| Formula | Symmetry | Method | Formation energy [eV/atom] |
|---|---|---|---|
| RhCuLi2O4 | P2/m | ML-r2SCAN meta-GGA | -1.37 |
| Al3Pt2V | C2/m | ML-r2SCAN meta-GGA | -0.85 |